Values estimated by a neural network for real and hypothetical materials

At the ML-r2SCAN+rVV10 level, KLiGaNO5 (#122) shows a modulus of rigidity of 16 GPa.